Crystal, Space group, Functional, Compression modulus [GPa]
HgAgTi2, P4/nmm, ML-r²SCAN, 106
Ta2GaLa2LiO8F4, C2/c, ML-r²SCAN, 118
Sc4ON3, P-3m1, ML-r²SCAN, 199
YHfMo2, Fm-3m, ML-r²SCAN, 126
Rh6TiMg5, Cmmm, ML-r²SCAN, 140
Ni6CuIn3ScHf, P2_1/c, ML-r²SCAN, 145
Ba2Sr4Ca5, C2/m, ML-r²SCAN, 12.1
Zn2CoSi, P1, ML-r²SCAN, 140
NiCaSi3, I4mm, ML-r²SCAN, 105
Pt3LaSb, I4mm, ML-r²SCAN, 137
PdTa2O6, R-3m, ML-r2SCAN+rVV10, 194
Al2Zr6O, P-3m1, ML-r²SCAN, 119
Sc16Al2GaSnRu2C2, P2/m, ML-r²SCAN, 85
Rh9PrSr2, Amm2, ML-r²SCAN, 143
TaOsAl, Ima2, ML-r²SCAN, 245
Ni7Sr9S21, R-3c, ML-r2SCAN+U, 51.8